Neural-network predictions for real and hypothetical materials

formula & theory & predicted first layer's gap [eV] \\
\hline
Si/Al0.6875Ga0.3125P0.875Sb0.125 heterojunction, pseudomorphic on Ge(001) & ML-HSE06 + SOC & 0.549 \\
ZnO/In0.1875Al0.8125N on GaN(10−10) & ML-HSE06 + SOC & 2.54 \\